SrZrSi2O7 [P21/c, no. 14], (001)-oriented surface, from the bulk band edges; ML-r2SCAN; ionization energy 7.6 eV